However they are worded, all statements below give machine-learned estimates of the named method's results, not calculations or measurements. Some random noise has been added.

The neutral complex binding energy for the 1NN complex of a single F interstitial with an extra F atom between lattice sites in cuprite Cu2O, according to ML-estimated HSE06, is about 1.15 eV.
The ML-estimated HSE06 result for the pairwise binding energy of Bi occupying one Si site as a nearest neighbour of the Sn-on-Si substitution in SiO2 (remark: all defects neutral) is 1.0 eV.
Based on ML-estimated HSE06, the binding energy (drop in energy from two distant neutral defects to one neutral pair) for the nearest-neighbour configuration of Cu on the Ge sublattice and a single As atom replacing Ge in germanium is estimated at 1.1 eV.
The ML-estimated r2SCAN functional places the relaxed work of adhesion for the Mo(110)/Ru-ended caesium chloride-type RuSi(111) stack with C at an areal density of 10.2 nm^-2 between the layers (remark: not checked against measurements) at 2.93 J/m².
For the segregation energy (energy change on moving the dopant from inside the semiconductor to its most stable interface site) for the Sc interstitial at the interface of Cu (fcc) on Si(111) (remark: an idealized interface), the ML-estimated r2SCAN value is -0.8 eV.
We consider Ag(111) deposited over 11.9 O atoms per square nanometre on rutile-type RuO2(110) (remark: not checked against measurements), for which the ML-estimated r2SCAN relaxed work of adhesion is 1.37 J/m².
Q: What is the ML-estimated HSE06 association energy (energy released on pairing, with all species neutral) for Re substituting for Si and Ag occupying one Ge site side by side in SiGe? A: 1.50 eV.
For a complex of W on the Zr sublattice and an empty O lattice site at nearest-neighbour separation in zircon, ZrSiO4, ML-estimated HSE06 gives the binding energy (drop in energy from two distant neutral defects to one neutral pair) as about 3.08 eV.
As for a vacant site bordered by one Be and two Ga in substitutional positions in germanium (remark: all defects neutral), the total vacancy-dopant binding energy with ML-estimated HSE06 comes out at about 1.9 eV.
System: CuPd(110) on Hf-ended orthorhombic perovskite-type SrHfO3(101) with F at a dose of 1.4e15 cm^-2 between them (remark: not checked against measurements); functional: ML-estimated r2SCAN; work of separation: 1.22 J/m2.
Entry for Li at an interstitial site at the Si(001) face beneath a layer of Ti2AlN (MAX phase) (remark: an idealized interface): ML-estimated r2SCAN interfacial segregation energy (energy at the preferred interface site, taking the semiconductor interior as zero) = -0.5 eV.
Applied to an extra Co atom between lattice sites placed at the HfSi2-on-Ge(001) interface (remark: an idealized interface), ML-estimated r2SCAN gives the segregation energy (negative when the best interface site is more stable than a site inside the semiconductor) as about -2.92 eV.
The table lists the ML-estimated HSE06 pair dissociation energy (energy needed to split the neutral pair into isolated neutral defects) for a single Sb atom replacing Ge and a single Al atom replacing Ge on neighbouring sites in germanium as 1.6 eV.
Question: For the ZrSi2/Ge(111) heterointerface hosting a substitutional S atom (remark: an idealized interface), what is the interface segregation energy (lowest-energy interface site minus semiconductor bulk site) in ML-estimated r2SCAN? Answer: about -3.7 eV.
Property: dopant segregation energy (positive if the dopant prefers the semiconductor interior to every interface site); system: Si substituting for Ge at the junction of Ag3Sn and Ge(001) (remark: an idealized interface); ML-estimated r2SCAN value: about -0.2 eV.
Applied to Te on the C sublattice adjacent to an extra Ni atom between lattice sites in diamond, ML-estimated HSE06 gives the association energy (energy released on pairing, with all species neutral) as 2.1 eV.
For the Pd(111)/HfO2(210) (polar orthorhombic hafnia structure) junction incorporating B at an areal density of 2.6 nm^-2 (remark: not checked against measurements), ML-estimated r2SCAN gives the relaxed work of adhesion as 1.14 J/m2.
